Estimated by a model fitted to DFT

| crystal | symmetry | case | method | remark | result |
|---|---|---|---|---|---|
| AlAs | F-43m | substitutional Cl on the As sublattice diffusing with a As vacancy with charge +1, zinc-blende | ML-r2SCAN | - | diffusion barrier 2.6 eV |
| 4H-SiC | P63mc | Cl_i interstitial next to an extra, interstitial Li atom | ML-HSE06 | - | energy released by the reaction Cl_i(-1) + Li_i(+1) → Cl_i–Li_i(0) 1.18 eV |
| hexagonal BN | - | Li_i defect paired with the V_N defect at nearest-neighbour distance | ML-predicted HSE06 | - | neutral complex dissociation energy 3.8 eV |
| LaAlO3 | R-3c | As migration by the interstitial mechanism, rhombohedral, charge +1 | estimated r2SCAN | - | migration barrier 1.46 eV |
| bixbyite In2O3 | - | Ni interstitial adjacent to interstitial H | ML-predicted HSE06 | - | binding energy when E_F lies at mid-gap -0.62 eV |
| MgO | Fm-3m | Cd on Mg's site next to Cd on Mg's site | estimated HSE06 | shallow levels aren't counted | +1/0 charge-state transition energy above the VBM 1.06 eV |
| rutile GeO2 | P42/mnm | P on the Ge sublattice with the As_Ge substitutional defect as its nearest neighbour | surrogate HSE06 | - | energy gain upon As_Ge(-1) + P_Ge(+1) → As_Ge–P_Ge(0) 0.84 eV |
| alpha-Al2O3 | R-3c | Cl replacing an O atom paired with S at an O site | surrogate HSE06 | shallow levels aren't counted | +5/+3 ionization level above the VBM 0.2 eV |
| tetragonal SrTiO3 | - | single Mn interstitial and the Zr_Sr substitutional defect on neighbouring sites | ML-HSE06 | shallow levels aren't counted | transition level below conduction band (+6/+5) 2.48 eV |
| silicon | - | Lu on Si's site next to a vacancy of Si | ML-estimated HSE06 | shallow levels aren't counted | 0/-1 charge-state transition energy above the VBM 0.62 eV |
| zinc-blende InP | F-43m | Mg-on-In substitution in the first coordination shell of the Mo_In substitutional defect | ML-HSE06 | shallow levels aren't counted | distance of the +1/0 level below the conduction band 0.6 eV |
| TiO2 | - | interstitial W atoms carrying total charge +2, anatase | surrogate r2SCAN | - | energy barrier for diffusion (excluding formation) 1.84 eV |
| monoclinic ZrO2 | P21/c | fluorine substituting for oxygen next to substitutional lithium on the zirconium sublattice | ML-HSE06 | - | complex binding energy for total charge -2 1.25 eV |
| InGaZnO4 | P2/m | substitutional Ba on the Zn site as a nearest neighbour of the Sn_Ga substitutional defect, an ordered alloy | ML-HSE06 | shallow levels aren't counted | transition level below conduction band (+2/+1) 2.74 eV |
| hafnon, HfSiO4 | - | Ge on Hf's site next to Y on Si's site | estimated HSE06 | shallow levels aren't counted | charge transition level (+2/+1) below the conduction band minimum 7.13 eV |
| zinc-blende GaAs | - | Mo_Ga-Te_As pair | ML-HSE06 | shallow levels aren't counted | +1/0 thermodynamic level (from VBM) 0.76 eV |